Learned estimates of DFT results for real and hypothetical materials

| formula | method | shortest distance across [Å] |
|---|---|---|
| P63/mmc MgMoN2(10-12) on P63mc CdSe(10-10), fit 4 | ML-r2SCAN+rVV10 | 2.26 |
| Fddd TiGe2(111) on I41/amd Mo2N(001) | ML-r2SCAN+rVV10 | 2.37 |